{"formula": "Li₂PdHfF₈", "sg": "Cmmm", "xc": "ML-r2SCAN shifted to the HSE06 gap", "photon energy hν at the 10 per micron onset of direct absorption [eV]": 5.64}
{"formula": "Ba₃Sr₉Mn₄O₁₆", "sg": "Pmn2₁", "xc": "ML-r2SCAN+U shifted to the HSE06 gap", "photon energy hν at the 10 per micron onset of direct absorption [eV]": 4.65}